- monolayer MoS₂/Sr₀.₇Ga₀.₃O₁.₁₅ interface: ML-r²SCAN with hybrid band edges (remark: a learned potential made the glass; this method failed a lab check) electron barrier 3.01 eV
- GaN/Y₀.₈Ti₀.₂O₁.₆ interface: ML-r²SCAN with hybrid band edges (remark: a learned potential made the glass; this method failed a lab check) electron barrier 1.40 eV
- amorphous Ta0.7N0.3O2.2 on 4H-SiC: ML-r²SCAN with hybrid band edges (remark: a learned potential made the glass; this method failed a lab check) electron barrier 0.26 eV
- GaSb/Si₀.₇La₀.₃O₁.₈₅ interface: ML-r²SCAN with hybrid band edges (remark: a learned potential made the glass; this method failed a lab check) electron barrier 3.32 eV
- 4H-SiC/Zr₀.₇Zn₀.₃O₁.₇ interface: ML-r²SCAN with hybrid band edges (remark: a learned potential made the glass; this method failed a lab check) electron barrier 0.28 eV
- monolayer WS₂/Hf₂Nb₂O₉ interface: ML-r²SCAN with hybrid band edges (remark: a learned potential made the glass; this method failed a lab check) electron barrier 0.54 eV
- amorphous La0.9Zn0.1O1.45 on SiGe: ML-r²SCAN with hybrid band edges (remark: a learned potential made the glass; this method failed a lab check) electron barrier 2.10 eV
- GaN/Pr₀.₈B₀.₂O₁.₅ interface: ML-r²SCAN with hybrid band edges (remark: a learned potential made the glass; this method failed a lab check; 4f levels left out) electron barrier 1.82 eV
- amorphous Y0.7Nd0.3O1.5 on 4H-SiC: ML-r²SCAN with hybrid band edges (remark: a learned potential made the glass; this method failed a lab check; 4f levels left out) electron barrier -0.15 eV
- GaN/Si₀.₇Al₀.₃O₁.₈₅ interface: ML-r²SCAN with hybrid band edges (remark: a learned potential made the glass; this method failed a lab check) electron barrier 3.93 eV
- 4H-SiC/Pr₀.₇In₀.₃O₁.₅ interface: ML-r²SCAN with hybrid band edges (remark: a learned potential made the glass; this method failed a lab check; 4f levels left out) electron barrier -0.92 eV
- amorphous Ba0.8Mg0.2O1 on GaN: ML-r²SCAN with hybrid band edges (remark: a learned potential made the glass; this method failed a lab check) electron barrier 0.94 eV
- 4H-SiC/Sc₀.₅Hf₀.₅O₁.₂₇N₀.₃₂ interface: ML-r²SCAN with hybrid band edges (remark: a learned potential made the glass; this method failed a lab check) electron barrier 0.29 eV
- 4H-SiC/PrO₁.₂₉N₀.₁₄ interface: ML-r²SCAN with hybrid band edges (remark: a learned potential made the glass; this method failed a lab check; 4f levels left out) electron barrier -0.24 eV
- monolayer MoS₂/Si₀.₈Sn₀.₂O₂ interface: ML-r²SCAN with hybrid band edges (remark: a learned potential made the glass; this method failed a lab check) electron barrier 1.38 eV
- GaN/Ca₀.₇Ga₀.₃O₁.₅₉N₀.₁₈ interface: ML-r²SCAN with hybrid band edges (remark: a learned potential made the glass; this method failed a lab check) electron barrier 1.26 eV
- GaN/Y₀.₉Ge₀.₁O₁.₅₅ interface: ML-r²SCAN with hybrid band edges (remark: a learned potential made the glass; this method failed a lab check) electron barrier 1.42 eV
- InAs/Zr₀.₉Mg₀.₁O₁.₉ interface: ML-r²SCAN with hybrid band edges (remark: a learned potential made the glass; this method failed a lab check) electron barrier 2.95 eV
- GaN/La₀.₅Sc₀.₅O₀.₉₁N₀.₃₉ interface: ML-r²SCAN with hybrid band edges (remark: a learned potential made the glass; this method failed a lab check) electron barrier 0.99 eV
- amorphous Zr0.6Al0.4O1.8 on monolayer MoTe2: ML-r²SCAN with hybrid band edges (remark: a learned potential made the glass; this method failed a lab check) electron barrier 1.47 eV
- GaN/Be₀.₉Zr₀.₁O₁.₁ interface: ML-r²SCAN with hybrid band edges (remark: a learned potential made the glass; this method failed a lab check) electron barrier 2.69 eV
- Ge/Ga₀.₆Si₀.₄O₁.₇ interface: ML-r²SCAN with hybrid band edges (remark: a learned potential made the glass; this method failed a lab check) electron barrier 1.68 eV
- Si/BYO₃ interface: ML-r²SCAN with hybrid band edges (remark: a learned potential made the glass; this method failed a lab check) electron barrier 2.28 eV
- 4H-SiC/Si₀.₈B₀.₂O₁.₅ interface: ML-r²SCAN with hybrid band edges (remark: a learned potential made the glass; this method failed a lab check) electron barrier 3.32 eV
- monolayer MoS₂/B₀.₇Nb₀.₃O₁.₈ interface: ML-r²SCAN with hybrid band edges (remark: a learned potential made the glass; this method failed a lab check) electron barrier 1.15 eV
- monolayer WS₂/Zr₀.₉Dy₀.₁O₁.₉₅ interface: ML-r²SCAN with hybrid band edges (remark: a learned potential made the glass; this method failed a lab check; 4f levels left out) electron barrier 1.62 eV
- amorphous Al0.5Er0.5O1.09N0.27 on 4H-SiC: ML-r²SCAN with hybrid band edges (remark: a learned potential made the glass; this method failed a lab check; 4f levels left out) electron barrier 0.42 eV
- GaN/Tb₀.₇Pr₀.₃O₁.₅ interface: ML-r²SCAN with hybrid band edges (remark: a learned potential made the glass; this method failed a lab check; 4f levels left out) electron barrier 1.33 eV
- monolayer MoTe₂/Ta₀.₆B₀.₄O₂.₁ interface: ML-r²SCAN with hybrid band edges (remark: a learned potential made the glass; this method failed a lab check) electron barrier 0.61 eV
- amorphous Ta0.9Nb0.1O2.5 on SiGe3: ML-r²SCAN with hybrid band edges (remark: a learned potential made the glass; this method failed a lab check) electron barrier 1.08 eV
- InGaAs₂/In₂O₃ interface: ML-r²SCAN with hybrid band edges (remark: a learned potential made the glass; this method failed a lab check) electron barrier -0.59 eV
- GaN/La₀.₈Zr₀.₂O₁.₁₆N₀.₂₉ interface: ML-r²SCAN with hybrid band edges (remark: a learned potential made the glass; this method failed a lab check) electron barrier 1.14 eV